# Machine-learning estimates (not first-principles results)

compound & space group & case & method & remark & result \\
\hline
rhombohedral Ba-Cu-Al compound Ba2CuAl & R3m, rhombohedral & (11-26) surface plane & ML-r2SCAN & - & work function Φ 2.43 eV \\
interface of Cd0.8125Zn0.1875Se with Al0.75In0.25Sb grown on GaSb(001) & - & - & ML-HSE06 + spin-orbit coupling & this method failed a lab check & conduction-band offset (In0.25Al0.75Sb minus Zn0.1875Cd0.8125Se) 1.16 eV \\
SnP3 on H-terminated diamond(001) & - & - & ML-r2SCAN & - & interfacial energy 0.92 J m⁻² \\
Ag3PSe4 & I-42m & at 300 K & ML-r²SCAN+rVV10 & - & phonon thermal conductivity of the isotopically pure crystal 0.277 W m⁻¹ K⁻¹ \\
Y3Mg3Pt2Cu & P-62m & - & ML-HSE06 & - & predicted energy band gap 0.00 eV \\
interface of KNb0.25Ta0.75O3 with KNbO3 grown on SrZr0.5Sn0.5O3(001) & - & - & an ML model of a dielectric-dependent hybrid + spin-orbit coupling & this method failed a lab check & conduction-band offset (KNbO3 minus KTa0.75Nb0.25O3) -0.42 eV \\
amorphous B17Ti12.6Ba6.7Ca3.2O60.6 & - & - & ML-r²SCAN+rVV10 & a learned potential made the glass & elastic modulus 60 GPa \\
tetragonal Mg2ZnP2 (magnesium zinc phosphide) & I-42d, tetragonal & - & ML-r2SCAN & - & hole effective mass mh* 0.60 m₀ \\